Properties predicted by machine learning (not calculations).

a-In₁₃P₁₄Te₇₃ (at.%)
functional: ML-r2SCAN+rVV10
remark: a learned potential made the glass
Young modulus: 21.5 GPa

a-Ge₃₅Si₃₁Se₃₄ (at.%)
functional: ML-r2SCAN+rVV10
remark: a learned potential made the glass
Young modulus: 53 GPa

a-Hf₀.₆₁W₀.₃₁Al₀.₀₈O₁.₅₇N₀.₄₇
functional: ML-r2SCAN+rVV10
remark: a learned potential made the glass
Young modulus: 123 GPa

Co₅₀Ta₂₅Si₂B₂₃ metallic glass (at.%)
functional: ML-DFT-r2SCAN
remark: a learned potential made the glass; the modulus is about 15% above a fully relaxed glass's
Young modulus: 210 GPa

amorphous Sn70Al19In11 oxide
functional: ML-r2SCAN+rVV10
remark: a learned potential made the glass
Young modulus: 134 GPa

a-Nb₁₉Ge₂₅Sb₃₂Se₂₄ (at.%)
functional: ML-r2SCAN+rVV10
remark: a learned potential made the glass
Young modulus: 46.5 GPa

a-Ti₂₉As₂₆Se₄₅ (at.%)
functional: ML-r2SCAN+rVV10
remark: a learned potential made the glass
Young modulus: 39.9 GPa

a-Al₂O₃–Nb₂O₅ (76 mol% Al₂O₃, 24 mol% Nb₂O₅)
functional: ML-r2SCAN+rVV10
remark: a learned potential made the glass
Young modulus: 140 GPa

a-Ge₁₀As₁₆Se₇₄ (at.%)
functional: ML-r2SCAN+rVV10
remark: a learned potential made the glass
Young modulus: 13.2 GPa

a-In₂₄Sb₇Se₆₉ (at.%)
functional: ML-r2SCAN+rVV10
remark: a learned potential made the glass
Young modulus: 25.7 GPa

a-Ge₃₃Sb₁₀Te₅₇ (at.%)
functional: ML-r2SCAN+rVV10
remark: a learned potential made the glass
Young modulus: 24.7 GPa

amorphous B51Cu49 oxynitride with 14% N
functional: ML-r2SCAN+rVV10
remark: a learned potential made the glass
Young modulus: 60 GPa

a-Fe₆₀Si₇B₃₃ (at.%)
functional: ML-DFT-r2SCAN
remark: a learned potential made the glass; the modulus is about 15% above a fully relaxed glass's
Young modulus: 213 GPa

Fe₆₆Y₁₀P₂₄ metallic glass (at.%)
functional: ML-DFT-r2SCAN
remark: a learned potential made the glass; the modulus is about 15% above a fully relaxed glass's
Young modulus: 127 GPa

a-(SiO₂)₀.₈₂₅(Al₂O₃)₀.₁₃(MgO)₀.₀₄₅
functional: ML-r2SCAN+rVV10
remark: a learned potential made the glass
Young modulus: 76 GPa

amorphous Nb41Zr39Si11Zn9 oxide
functional: ML-r2SCAN+rVV10
remark: a learned potential made the glass
Young modulus: 96 GPa

a-Ge₅₀Sb₃₀Ga₂₀
functional: ML-r2SCAN+rVV10
remark: a learned potential made the glass
Young modulus: 61 GPa

a-Zr₃₅Bi₃₁H₃₄ (at.%, ρ = 1.937 g/cm³)
functional: ML-r2SCAN+rVV10
remark: a learned potential made the glass
Young modulus: 62 GPa

a-HfO₂–La₂O₃–Sc₂O₃ (94.7 mol% HfO₂, 3.7 mol% La₂O₃, 1.6 mol% Sc₂O₃)
functional: ML-r2SCAN+rVV10
remark: a learned potential made the glass
Young modulus: 143 GPa

a-HfO₂–SiO₂ (86 mol% HfO₂, 14 mol% SiO₂)
functional: ML-r2SCAN+rVV10
remark: a learned potential made the glass
Young modulus: 138 GPa

a-Zr₇₇N₂₃ (at.%)
functional: ML-DFT-r2SCAN
remark: a learned potential made the glass; the modulus is about 15% above a fully relaxed glass's
Young modulus: 115 GPa

amorphous Zr74Ti18Si8 oxide
functional: ML-r2SCAN+rVV10
remark: a learned potential made the glass
Young modulus: 132 GPa

amorphous Co39Ti10Ta30Fe21
functional: ML-DFT-r2SCAN
remark: a learned potential made the glass; the modulus is about 15% above a fully relaxed glass's
Young modulus: 149 GPa

a-Ga₉Ge₃S₈₈ (at.%)
functional: ML-r2SCAN+rVV10
remark: a learned potential made the glass
Young modulus: 13.1 GPa

Mg₄₀W₃₉B₂₁ metallic glass (at.%)
functional: ML-DFT-r2SCAN
remark: a learned potential made the glass; the modulus is about 15% above a fully relaxed glass's
Young modulus: 105 GPa

amorphous Hf83Y17 oxide
functional: ML-r2SCAN+rVV10
remark: a learned potential made the glass
Young modulus: 144 GPa

a-(In₂O₃)₀.₃₂₁(CaO)₀.₅₄(Al₂O₃)₀.₁₃₉
functional: ML-r2SCAN+rVV10
remark: a learned potential made the glass
Young modulus: 93 GPa

a-Ag₉Te₇₈S₁₃ (at.%)
functional: ML-r2SCAN+rVV10
remark: a learned potential made the glass
Young modulus: 22.9 GPa

a-Ge₃₇Sb₂₂Te₁₉Se₂₂ (at.%)
functional: ML-r2SCAN+rVV10
remark: a learned potential made the glass
Young modulus: 30.3 GPa

a-As₄₃Te₁₆S₄₁ (at.%)
functional: ML-r2SCAN+rVV10
remark: a learned potential made the glass
Young modulus: 16.6 GPa

a-Ge₁₈As₁₂Se₇₀ (at.%)
functional: ML-r2SCAN+rVV10
remark: a learned potential made the glass
Young modulus: 13.5 GPa

amorphous Fe46B14Co22P18
functional: ML-DFT-r2SCAN
remark: a learned potential made the glass; the modulus is about 15% above a fully relaxed glass's
Young modulus: 167 GPa